# Properties predicted by machine learning for real and hypothetical materials (not simulated directly)

[ML-r2SCAN meta-GGA] CaNiIrP2 (I-4m2): bulk modulus = 136 GPa